Machine-learning estimates, not calculations

zinc monoarsenide (010)/lanthanum rhodate (001); estimated r2SCAN+rVV10; W_sep: 1.68 J/m²